formula  symmetry  theory  predicted band-gap energy [eV]
Cs4HgGa12Sb6P4  #121  ML-GW (G₀W₀@r2SCAN)  1.00
Fr3Rb3Ta2P16  #12  ML-hybrid DFT (HSE06)  2.34
Pb2TeCl2  #164  ML-hybrid DFT (HSE06)  2.16
Pt5In2Al  #191  ML-hybrid DFT (HSE06)  0.00
KRbP2S2O4  C2/m  ML-hybrid DFT (HSE06)  5.47
Zn7HfTaO4N5  C2  ML-GW (G₀W₀@r2SCAN)  3.04
Be3Cd6Sn5O15  #14  ML-evGW0  2.59
CrRu3  #12  ML-hybrid DFT (HSE06)  0.00
TiRh4Zn2Si  #10  ML-hybrid DFT (HSE06)  0.00
Eu5Ge8  #43  ML-hybrid DFT (HSE06)  0.00
Cs4Ag2Pd3F18  #14  ML-hybrid DFT (HSE06)  2.16
CaAs2  #7  ML-DD-RSH-CAM with spin-orbit coupling  0.82
KNaAc2N4H4  Cm  ML-hybrid DFT (HSE06)  2.74
gallium orthophosphate  #9  ML-hybrid DFT (HSE06)  6.61
BiIn2S4  Imma  ML-hybrid DFT (HSE06)  0.00
Zn2Ti3Ta2O13  P-1  ML-hybrid DFT (HSE06)  4.38
Tl2Hg8Se4IBr5  P-1  ML-hybrid DFT (HSE06)  2.42
FeSn2I3Br3  #20  ML-hybrid DFT (HSE06)  2.77
KGeTe2  #2  ML-G0W0 with spin-orbit coupling  1.71
Rb7Ta2CdBiF22  #74  ML-hybrid DFT (HSE06)  6.21
CaAl2SiN4  #152  an ML model of an optimally tuned hybrid  5.48
GaCr2CoO6  #146  ML-hybrid DFT (HSE06)  3.91
Sr3CoAg8  #160  ML-hybrid DFT (HSE06)  0.00
BaSrCO4  #9  ML-hybrid DFT (HSE06)  6.17
SrSn2F6  #15  ML-hybrid DFT (HSE06)  4.54
V22H18N4O2Ag2  #2  ML-hybrid DFT (HSE06)  0.00
GeBr4  P21/c  ML-hybrid DFT (HSE06)  4.23
Fr2BaTeW2O10  P21  ML-GW (G₀W₀@HSE06)  6.07
La2Ag2O2TeSe  P4mm  ML-hybrid DFT (HSE06)  2.02
HgZn2Be2Te5  #122  ML-hybrid DFT (HSE06)  2.24
Ir2SnSe4  Cmcm  ML-hybrid DFT (HSE06)  0.00
V3Fe3Si4O18  #147  ML-hybrid DFT (HSE06)  2.00